Calculated results with some random noise added

Crystal	Space group	System	Method	Remark	Result
C	Fd-3m	As on C's site next to B on C's site	approximate hybrid DFT (HSE06)	-	binding energy for n-type limit, EF = Ec (energy released on pairing) 0.73 eV
wurtzite aluminum nitride	P63mc	complex formed by a B-for-Al substitution and a B-for-Al substitution	approximate hybrid DFT (HSE06)	some electrons of B_Al–B_Al(-2) may be the host's own	binding energy for n-type limit, EF = Ec (energy released on pairing) 0.81 eV
β-silicon nitride	-	complex formed by a B-for-Si substitution and a C-for-Si substitution	approximate hybrid DFT (HSE06)	some electrons of B_Si–C_Si(-4) may be the host's own; B_Si–C_Si(-4) may not be converged	binding energy for B_Si^-1 + C_Si^-3 → (B_Si-C_Si)^-4 (energy released on pairing) -0.56 eV
4H-silicon carbide	P63mc	complex formed by a B-for-Si substitution and a Be-for-Si substitution	approximate hybrid DFT (HSE06)	-	binding energy for B_Si^0 + Be_Si^0 → (B_Si-Be_Si)^0 (energy released on pairing) 0.49 eV
diamond cubic Si	Fd-3m	C on Si's site next to interstitial Ni	approximate hybrid DFT (HSE06)	-	binding energy for p-type limit, EF = Ev (energy released on pairing) 0.05 eV
monoclinic ZrO2	P21/c	C on O's site next to Y on Zr's site	approximate hybrid DFT (HSE06)	-	binding energy for C_O^+1 + Y_Zr^-1 → (C_O-Y_Zr)^0 (energy released on pairing) 0.94 eV
diamond-cubic germanium	-	complex formed by a substitutional Ga impurity and a substitutional S impurity	approximate hybrid DFT (HSE06)	-	binding energy for Ga_Ge^-1 + S_Ge^+1 → (Ga_Ge-S_Ge)^0 (energy released on pairing) 0.96 eV
alpha-Al2O3	R-3c	Hf on Al's site next to Y on Al's site	approximate hybrid DFT (HSE06)	some electrons of Hf_Al–Y_Al(-2) may be the host's own; some electrons of Hf_Al(-2) may be the host's own	binding energy for Hf_Al^-2 + Y_Al^0 → (Hf_Al-Y_Al)^-2 (energy released on pairing) 0.8 eV
cubic gallium arsenide	-	complex formed by a Cu-for-Ga substitution and an O-for-As substitution	approximate hybrid DFT (HSE06)	-	binding energy for Cu_Ga^-2 + O_As^+1 → (Cu_Ga-O_As)^-1 (energy released on pairing) 1.06 eV
ordered Hf0.5Zr0.5O2	Pc	complex formed by a Ga-for-Hf substitution and a Ti-for-Hf substitution, compositionally ordered alloy	approximate hybrid DFT (HSE06)	the host may rearrange around Ga_Hf–Ti_Hf(+1); the host may rearrange around Ga_Hf(+1)	binding energy for Ga_Hf^+1 + Ti_Hf^0 → (Ga_Hf-Ti_Hf)^+1 (energy released on pairing) 0.73 eV
zinc-blende GaP	F-43m	vacancy of Ga next to interstitial H	approximate hybrid DFT (HSE06)	v_Ga can rearrange into a lower defect	binding energy for neutral defects (energy released on pairing) 3.51 eV
β-gallium(III) oxide	C2/m	complex formed by a Ge-for-Ga substitution and a Zr-for-Ga substitution	approximate hybrid DFT (HSE06)	-	binding energy for EF = Ev + Eg/2 (energy released on pairing) -0.56 eV
quartz (silica)	P3221	complex formed by a Ge-for-Si substitution and a Ge-for-Si substitution	approximate hybrid DFT (HSE06)	-	binding energy for neutral defects (energy released on pairing) -0.35 eV
hafnon (hafnium silicate)	-	complex formed by a N-for-O substitution and a Ti-for-Hf substitution	approximate hybrid DFT (HSE06)	-	binding energy for neutral defects (energy released on pairing) 0.34 eV
baddeleyite-type hafnia	-	complex formed by a Zr-for-Hf substitution and a Hf vacancy defect	approximate hybrid DFT (HSE06)	Zr_Hf–v_Hf(-4) may not be converged; v_Hf(-4) may not be converged	binding energy for Zr_Hf^0 + v_Hf^-4 → (Zr_Hf-v_Hf)^-4 (energy released on pairing) 0.42 eV
wurtzite GaN	P63mc	C on N's site next to interstitial H	approximate hybrid DFT (HSE06)	the host may rearrange around C_N(+3)	binding energy for p-type limit, EF = Ev (energy released on pairing) 0.15 eV